Approximate values from a learned model for known or invented materials (not calculations)

When the Cu host with Mn solute at T = 800 K is calculated with ML-r²SCAN, the free energy of segregation to grain boundaries is -0.23 eV.